ML-r²SCAN gives monoclinic CaNaPO4 (space group Cc, #9) a static dielectric constant κ of 8.
ML-r²SCAN gives trigonal Tl2PdN2 (space group P-3m1, #164) a static dielectric constant κ of 26.
ML-r²SCAN gives orthorhombic MgGaON (space group Pca2_1, #29) a static dielectric constant κ of 8.
ML-HSE gives monoclinic K2Na4Lu4O9 (space group C2/m, #12) a static dielectric constant κ of 13.
ML-r2SCAN and r2SCAN+rVV10 gives AlAsO3 (space group R-3) a static dielectric constant κ of 6.5.
ML-r2SCAN and r2SCAN+rVV10 predicts that Sn4GeTe4Se (space group R3m) has a static dielectric constant κ of 146.
ML-r²SCAN predicts that LiCaAlF6 (space group P-31c) has a static dielectric constant κ of 6.1.
ML-r2SCAN+U, with HSE06's ε∞ gives Ni7O10 (space group P2/m) a static dielectric constant κ of 11.
ML-r2SCAN+U, with HSE06's ε∞ predicts that Zn2Fe(PO4)2 (space group P-1) has a static dielectric constant κ of 8.
ML-r²SCAN gives monoclinic K2CuSc5Ta2W6O32 (space group P2, #3) a static dielectric constant κ of 21.
ML-HSE predicts that PuMoSO6 (space group P21/c) has a static dielectric constant κ of 13.
ML-r²SCAN predicts that ZrSnF6 (space group R-3) has a static dielectric constant κ of 19.
ML-r²SCAN gives La3AlO6 (space group P21/c) a static dielectric constant κ of 27.
ML-r2SCAN and r2SCAN+rVV10 gives rhombohedral CsNa2SbCl6 (space group R3, #146) a static dielectric constant κ of 8.
ML-r²SCAN gives cubic Hf3Te2O12 (space group Ia-3d, #230) a static dielectric constant κ of 14.
ML-r²SCAN gives orthorhombic In2IrO5 (space group Cmcm, #63) a static dielectric constant κ of 14.
ML-r²SCAN gives Li2In2PbS6 (space group Cc) a static dielectric constant κ of 11.
ML-r2SCAN+rVV10 predicts that monoclinic Ag2CdSiSeS3 (space group Cm, #8) has a static dielectric constant κ of 9.
ML-r²SCAN predicts that tetragonal BaNbO2N (space group P4mm, #99) has a static dielectric constant κ of 31.
ML-r2SCAN, with HSE06's ε∞ gives orthorhombic Li5CuO3 (space group Cccm, #66) a static dielectric constant κ of 9.
ML-r2SCAN and r2SCAN+rVV10 predicts that orthorhombic Li4PbI6 (space group Pbam, #55) has a static dielectric constant κ of 18.
ML-r²SCAN gives tetragonal BaLa2PtO5 (space group P4/mbm, #127) a static dielectric constant κ of 29.
ML-r2SCAN and r2SCAN+rVV10 gives monoclinic Sc3AgSnSe7 (space group P2_1/c, #14) a static dielectric constant κ of 18.
ML-r2SCAN and r2SCAN+rVV10 gives monoclinic PdWO4 (space group C2/m, #12) a static dielectric constant κ of 7.
ML-r²SCAN gives monoclinic C15H16N2OS (space group P2_1, #4) a static dielectric constant κ of 3.9.
ML-r²SCAN predicts that orthorhombic NaLi2AsO4 (space group Pmn2_1, #31) has a static dielectric constant κ of 5.7.
ML-PBEsol+U gives C5H6N2O5 (space group P-1) a static dielectric constant κ of 4.8.
ML-r²SCAN predicts that trigonal Ag2ScInO4 (space group P-3m1, #164) has a static dielectric constant κ of 10.
ML-r2SCAN and r2SCAN+rVV10 predicts that orthorhombic RbAcSiSe4 (space group C222, #21) has a static dielectric constant κ of 10.
ML-r²SCAN gives monoclinic BaAg2TiF8 (space group P2/m, #10) a static dielectric constant κ of 12.
ML-r²SCAN predicts that triclinic RaUPbS6 (space group P1, #1) has a static dielectric constant κ of 19.
ML-r2SCAN+U predicts that orthorhombic Mg2ZrO4 (space group Imma, #74) has a static dielectric constant κ of 14.